Estimates from a network trained on simulations for possibly hypothetical materials (not first-principles results).

ML-r²SCAN with HSE06 band edges run on MgCu2/ZnO(0001) metal-semiconductor junction (remark: this method failed a lab check) finished: electron barrier = -0.44 eV
ML-r²SCAN+rVV10 run on glassy silicon-arsenic-tellurium-sulfur (16 at.% Si, 4 at.% As, 74 at.% Te and 6 at.% S) (remark: a learned potential made the glass) finished: formation energy = 0.01 eV/atom
ML-HSE06 run on CaGeSi3O9 [P-6c2], N replacing O (remark: further charges may be stable) finished: transition level above valence band (0/-1) = 2.50 eV
ML-r2SCAN run on PtGa2/3C-SiC(001) metal-semiconductor junction finished: interface energy = 1.21 J/m²
ML-HSE06 run on MgBe8P6 [P2/m], Mg vacancy (remark: further charges may be stable) finished: transition level above valence band (+1/0) = 0.04 eV
ML-r2SCAN run on PdTbKO3 [C2/m] (remark: 4f levels left out) finished: estimated band gap = 0.88 eV
ML-HSE06 run on In2Ag2Se3S [C2], Rh replacing Ag (remark: further charges may be stable) finished: transition level above valence band (+1/0) = 0.60 eV
ML-r2SCAN run on niobium oxide phosphate (NbO(PO4)) [P21/c], (10-1) face finished: ionization energy = 8.44 eV
ML-r²SCAN with HSE06 band edges run on W2B on GaN(0001) (remark: this method failed a lab check) finished: electron barrier = 0.70 eV
ML-r²SCAN+rVV10 run on Te3O(31-1) slab [C2/m] finished: work function = 4.67 eV
an ML model of a dielectric-dependent hybrid+SOC run on β-Al1.25In0.5Ga0.25O3/β-Al1.25Ga0.75O3 heterojunction grown on β-Al0.25Ga1.75O3(−201) (remark: this method failed a lab check) finished: electron barrier from the first layer into the second = 0.46 eV
ML-r2SCAN run on SnY4Ge2 [I-42d] finished: plasma frequency = 0.63 eV
ML-r2SCAN run on W5RuNi6 [Immm] finished: estimated band gap = 0.00 eV
ML-HSE06+SOC run on Al0.25Ga0.75N/In0.375Al0.625N heterojunction grown on AlN(0001) (remark: this method failed a lab check) finished: hole barrier from the first layer into the second = -0.34 eV
ML-r2SCAN run on Al3ZnSr4 [Pmm2] finished: estimated band gap = 0.00 eV
ML-HSE06 on a learned potential's paths run on bixbyite holmia, V_{Ho} migration, ion charge: 3, path: the easiest finished: migration barrier = 2.53 eV